Q: What does ML-r²SCAN+rVV10 give for the lanthanum aluminum telluride La2AlTe (#63)?
A: The formation energy per atom including spin-orbit coupling is -1.13 eV/atom.

Q: What does ML-r²SCAN give for the magnesium ruthenium antimonide Mg14RuSb (#187)?
A: The formation energy per atom including spin-orbit coupling is -0.02 eV/atom.